| crystal | symmetry | theory | elastic constant (C11) [GPa] |
|---|---|---|---|
| Au4 Ba1 La1 | P6/mmm | ML-DFT-r2SCAN | 112 |
| Hg1 Te2 Zn1 | P3m1 | ML-r2SCAN+rVV10 | 70 |
| Ba1 O8 Sc2 Si2 | R-3 | ML-DFT-r2SCAN | 230 |
| Ag6 Lu6 Ni2 Pd8 Sn3 | P4/mmm | ML-DFT-r2SCAN | 160 |
| Bi15 Ir1 N3 O18 | P2<sub>1</sub> | ML-DFT-r2SCAN | 77 |
| ZnFeH<sub>31</sub>C<sub>28</sub>N<sub>11</sub> | P2/m | ML-r2SCAN+rVV10 | 28 |
| Al18 Au3 Cu1 Y2 | P2<sub>1</sub>3 | ML-DFT-r2SCAN | 160 |
| Ca1 Cu13 | Fm-3c | ML-DFT-r2SCAN | 184 |